# Predictions of a model fitted to DFT (not calculations)

ML-r2SCAN+D4 predicts that the (100) facet of monoclinic GeS₂ (P2₁/c) has an ionization potential of 6.73 eV.
ML-r2SCAN+rVV10 gives the (0001) facet of trigonal Bi₄SiTe₇ (P3̄m1) an ionization potential of 5.27 eV.
ML-DFT (r2SCAN) gives the (001) surface of Sr21La2O24 (P2/m) an ionization potential of 3.75 eV.
ML-r2SCAN+rVV10 gives the (213̄1) facet of rhombohedral AlLa₃O₆ (R3̄) an ionization potential of 4.62 eV.
ML-r2SCAN+U gives the (100) facet of monoclinic Bi₂MnS₆Ti (P2₁) an ionization potential of 5.50 eV.
ML-r2SCAN+rVV10 gives the (101̄) facet of monoclinic LaS₆Sb₃ (P2₁/m) an ionization potential of 5.40 eV.
ML-r2SCAN+rVV10 gives the (001) facet of monoclinic Ba₂Cd₂Cu₂S₅ (C2/m) an ionization potential of 4.85 eV.
ML-r2SCAN+rVV10 predicts that the (001) facet of monoclinic HgSiTe₄Zn (P2₁) has an ionization potential of 5.31 eV.
ML-r2SCAN+rVV10 gives the (101) surface of Sr4P2O (I4/mmm) an ionization potential of 2.50 eV.
ML-r2SCAN+rVV10 gives the (111) surface of Zr2MnGeF12 (Cmme) an ionization potential of 6.55 eV.
ML-DFT (r2SCAN) gives the (110) surface of HgIn2SiAs4 (Pmn21) an ionization potential of 5.10 eV.
ML-DFT (r2SCAN) predicts that the (311) surface of Li2TiS3 (Fddd) has an ionization potential of 5.93 eV.
ML-DFT (r2SCAN) gives the (010) surface of K3Ba2Ca2Bi3F20 (Cmmm) an ionization potential of 6.89 eV.
ML-r2SCAN+rVV10 predicts that the (001) facet of orthorhombic Ag₂BaS₂ (Pnma) has an ionization potential of 4.37 eV.
ML-DFT (r2SCAN) gives the (101) facet of monoclinic Fr₅KO₇Ti₂ (P2₁) an ionization potential of 3.26 eV.
ML-DFT (r2SCAN) gives the (110) facet of monoclinic HoSe₈TlW₂ (C2/c) (remark: 4f levels left out) an ionization potential of 5.61 eV.
ML-r2SCAN+rVV10 predicts that the (201) facet of orthorhombic Ca₄S₃Te (P2₁2₁2) has an ionization potential of 4.65 eV.
ML-DFT (r2SCAN) gives the (100) facet of cubic Er₃O₁₂Sb₅ (I4̄3m) (remark: 4f levels left out) an ionization potential of 5.14 eV.
ML-DFT (r2SCAN) gives the (112̄0) facet of hexagonal NdO₃Pb (P6₃cm) (remark: 4f levels left out) an ionization potential of 5.19 eV.
ML-r2SCAN+rVV10 predicts that the (201) facet of orthorhombic Br₄MgRb₂ (Cmmm) has an ionization potential of 6.25 eV.
ML-DFT (r2SCAN) gives the (311̄) facet of monoclinic O₈Ra₂Ru₃ (C2/m) an ionization potential of 3.84 eV.
ML-DFT (r2SCAN) gives the (201) surface of Pb2Mn5O12 (C2/m) an ionization potential of 5.41 eV.
ML-DFT (r2SCAN) predicts that the (210) facet of orthorhombic ClNbO₃Ra (Pnma) has an ionization potential of 6.59 eV.
ML-r2SCAN+rVV10 predicts that the (001) facet of orthorhombic BaBrI (Pnma) has an ionization potential of 6.23 eV.